Task: estimate the ML-r²SCAN+rVV10 shifted to the HSE06 gap result for Cs2SnF6 (Fm-3m, #225).
Answer: photon energy at which the direct absorption coefficient reaches 10 μm⁻¹ 8.8 eV